Estimates, from a fitted model

ML-estimated melting point T_m [kelvin]:
BaNaSbO₂F₄ is 1212
Cs₃BiBr₆ is 865
CsIn4 [I4/mmm] is 716
BaLiGaS3 is 1366
Rb2PrCl5 [Pnma] is 934
PdCl4 is 386
MgCo₃ is 1374
BaCs₂Mg(PO₄)₂ is 1446